Estimates, from a fitted model

# ML-estimated E_g [eV]; ML-estimated thermal conductivity [W/(m K)]; ML-estimated volume modulus [GPa]; ML-estimated Debye temperature θ_D [kelvins]
Si$_{0.0222}$Ge$_{0.7178}$V$_{0.21}$O$_{2}$ is 3.38 3.8 69 450
RbTlZrS$_{3}$ is 1.79 0.74 30.1 196
AgIn$_{0.98}$Sn$_{0.02}$O$_{2}$ is 2.76 5.9 132 292
V$_{3}$Zn$_{2}$Sb$_{7}$S$_{6}$O$_{32}$ is 2.74 1.5 33.4 299
Gd$_{4}$TiO$_{4}$S$_{4}$ is 1.11 1.6 97 326
BaTm2Zn5Si2O13 is 4.49 2.2 122 414
RbCeHgSe$_{3}$ is 2.05 0.69 25.4 150
hexagonal Pr$_{3}$MoSe$_{6}$Br$_{3}$ (P6$_{3}$/m, hexagonal) is 1.49 0.71 43.3 197